At the ML-HSE06 with spin–orbit coupling level, the In0.25Ga0.75As0.0625P0.9375/AlP0.0625As0.9375 heterojunction, (001) orientation, at the in-plane lattice constant of AlAs0.25P0.75 (remark: this method failed a lab check) shows a conduction band step from the first layer to the second layer of -0.4 eV.